# Estimates from a network trained on simulations

Pt(111)/X2 oxyorthosilicate-structured Y2SiO5(001) stack by ML-r2SCAN+rVV10 with HSE06 band edges → n-type barrier height 4.2 eV
Rh(111) on YTaO4(010) (M′-fergusonite structure) by ML-r2SCAN+rVV10 with HSE06 band edges → n-type barrier height 1.5 eV
Ga(010)/rock salt-structured KBr(001) stack by ML-r2SCAN+rVV10 with HSE06 band edges → n-type barrier height 3.1 eV
Rh(001)/K-terminated cubic perovskite-structured KMgF3(001) stack by ML-r2SCAN+rVV10 with HSE06 band edges → n-type barrier height 5.7 eV
AgMg(110)/BaO-terminated cubic perovskite-structured BaTiO3(001) stack by ML-r2SCAN+rVV10 with HSE06 band edges → n-type barrier height 0.6 eV
Pt(001)/rock salt-structured NaCl(001) stack by ML-r2SCAN+rVV10 with HSE06 band edges → n-type barrier height 3.4 eV
Zr(0001)/lithium niobate-structured LiTaO3(11−20) stack by ML-r2SCAN+rVV10 with HSE06 band edges → n-type barrier height 0.9 eV
Rh(001) on NaCl(110) (rock salt structure) by ML-r2SCAN+rVV10 with HSE06 band edges → n-type barrier height 2.6 eV
Pt3Sn(111)/β-YF3-structured YF3(010) stack by ML-r2SCAN+rVV10 with HSE06 band edges → n-type barrier height 4.4 eV
Tl(0001)/Sr-terminated orthorhombic perovskite-structured SrHfO3(101) stack by ML-r2SCAN+rVV10 with HSE06 band edges → n-type barrier height 2.7 eV
Pb(001)/Si3N4(10−10) (β-silicon nitride type) stack by ML-r2SCAN+rVV10 with HSE06 band edges → n-type barrier height 3.6 eV
Cu3Au(111) on Ga2O3(100) (β-gallia structure) by ML-r2SCAN+rVV10 with HSE06 band edges → n-type barrier height 0.7 eV
Al(111)/lithium niobate-structured LiNbO3(11−20) stack by ML-r2SCAN+rVV10 with HSE06 band edges → n-type barrier height 0.6 eV
Ga(010) on SrO(001) (rock salt structure) by ML-r2SCAN+rVV10 with HSE06 band edges → n-type barrier height 2.3 eV
V(110)/rock salt-structured KBr(001) stack by ML-r2SCAN+rVV10 with HSE06 band edges → n-type barrier height 1.1 eV
Re(0001) on B2O3(01−11) (trigonal boria structure) by ML-r2SCAN+rVV10 with HSE06 band edges → n-type barrier height 3.4 eV
Ir(111)/Hf-terminated orthorhombic perovskite-structured SrHfO3(101) stack by ML-r2SCAN+rVV10 with HSE06 band edges → n-type barrier height 3.2 eV
CuZn(110)/scheelite-structured LiYF4(112) stack by ML-r2SCAN+rVV10 with HSE06 band edges → n-type barrier height 4.1 eV
Ni(111)/monazite-structured LaPO4(001) stack by ML-r2SCAN+rVV10 with HSE06 band edges → n-type barrier height 3.3 eV
Ir(001)/antifluorite-structured Li2O(111) stack by ML-r2SCAN+rVV10 with HSE06 band edges → n-type barrier height 4.4 eV
CuAu(101)/wolframite-structured MgWO4(−111) stack by ML-r2SCAN+rVV10 with HSE06 band edges → n-type barrier height 0.9 eV
Pd(001)/rock salt-structured LiF(110) stack by ML-r2SCAN+rVV10 with HSE06 band edges → n-type barrier height 6.4 eV
Rh(001)/rock salt-structured BaO(110) stack by ML-r2SCAN+rVV10 with HSE06 band edges → n-type barrier height 1.0 eV
Ir(001)/fluorite-structured PbF2(110) stack by ML-r2SCAN+rVV10 with HSE06 band edges → n-type barrier height 2.9 eV